AlYNi₂O [P4/mmm] by ML-r²SCAN+rVV10 => elastic stiffness C66 71.5 GPa
ZnCu₆GeS₈ [F4̄3m] by ML-r²SCAN => A_U 1.28
film of rhombohedral Bi₄Te₃(101̄1) on cubic GaAs(111)A, coincidence cell 2 by ML-r²SCAN+rVV10 with HSE06 band edges => conduction band offset of Bi₄Te₃ with respect to GaAs -0.87 eV
Yb₄CdCuSe₈ [F4̄3m] by ML-r²SCAN => figure of merit ρ_0λ 56.1 ×10⁻¹⁶ Ω m²